Calculated results with some random noise added

| formula | system | functional | kinetic barrier to long-range diffusion (within the (0 0 1) plane) [eV] |
|---|---|---|---|
| wurtzite AlN | Sn_Al + V_Al complex, q = -2 | approximate r2SCAN | 2.83 |